Estimates for ideal, clean interfaces

[surrogate r2SCAN+rVV10] MAX-phase Ti2AlN(0001) on top of rhombohedral Ti8C5(01-12): work of interfacial separation = 3.95 J/m^2
[surrogate r2SCAN+rVV10] I4/mmm TiAl3(001) on I41/amd TiO2(112) (remark: this method failed a lab check: work of separation): work of interfacial separation = 1.92 J/m^2
[surrogate r2SCAN+rVV10] orthorhombic KNbO3(100) on top of tetragonal Bi2OS2(001): work of interfacial separation = 0.32 J/m^2
[surrogate r2SCAN+rVV10] I4/mmm Pa(101) on P63mc ZnO(11-20) (remark: this method failed a lab check: work of separation): work of interfacial separation = 3.41 J/m^2
[surrogate r2SCAN+rVV10] R-3m PtCoO2(0001) on P-3m1 Ag2F(10-10): work of interfacial separation = 2.87 J/m^2
[surrogate r2SCAN+rVV10] P-31m BaSb2O6(11-20) on Fm-3m CrN(100): work of interfacial separation = 2.15 J/m^2
[surrogate r2SCAN+rVV10] Im-3m Li(110) on P63mc ZnO(10-10) (remark: this method failed a lab check: work of separation): work of interfacial separation = 1.74 J/m^2
[surrogate r2SCAN+rVV10] MAX-phase Ti2AlN(0001) on top of β-Mo2N(101): work of interfacial separation = 4.67 J/m^2
[surrogate r2SCAN+rVV10] tetragonal Bi2OS2(001) on top of β-Ba2TiO4(001): work of interfacial separation = 0.55 J/m^2
[surrogate r2SCAN+rVV10] Pnma BiCuS2(001) on P4/nmm AcOBr(001): work of interfacial separation = 0.25 J/m^2
[surrogate r2SCAN+rVV10] L12 VIr3(100) on top of α-Ti3AlC2(0001): work of interfacial separation = 6.26 J/m^2
[surrogate r2SCAN+rVV10] cubic Na2Se(111) on top of orthorhombic SiS2(010): work of interfacial separation = 0.2 J/m^2
[surrogate r2SCAN+rVV10] P21/c MoO2(010) on R-3c Ti2O3(01-12): work of interfacial separation = 1.85 J/m^2
[surrogate r2SCAN+rVV10] tetragonal Hf3Ge2(111) on top of trigonal La2O2S(01-11) (remark: this method failed a lab check: work of separation): work of interfacial separation = 1.51 J/m^2
[surrogate r2SCAN+rVV10] Fm-3m Al(111) on Pm-3m KMgH3(100) (remark: this method failed a lab check: work of separation): work of interfacial separation = 0.44 J/m^2
[surrogate r2SCAN+rVV10] cubic CdS(100) on top of cubic CdSe(110): work of interfacial separation = 0.57 J/m^2